formula, space group, functional, ΔEf [eV per atom]
KBiCdCl6, P-31c, ML-r²SCAN+rVV10, -1.54
V4FeP7O28, "I4/mmm, No. 139", ML-r²SCAN+U, -2.34
Lu2Be2GeO7, "P-421m, No. 113", ML-r²SCAN+rVV10, -3.16
KLiTe3, Cmc21, ML-r²SCAN, -0.75